Output of a DFT surrogate for possibly hypothetical materials

When orthorhombic GaO2 (Pmc2_1) is calculated with ML-r2SCAN shifted to the HSE06 gap, the real refractive index (589 nm) is 1.9.
When monoclinic K4Rb5TlSnCl12 (C2/m) is calculated with ML-r2SCAN+rVV10 shifted to the HSE06 gap, the real refractive index (589 nm) is 1.7.
We ran ML-r2SCAN+rVV10 shifted to the HSE06 gap on GdCuOTe (P4/nmm) and found that its real refractive index (589 nm) is 3.1.
We ran ML-r2SCAN+U shifted to the HSE06 gap on trigonal NiSnVF6 (P-31c) and found that its real refractive index (589 nm) is 1.7.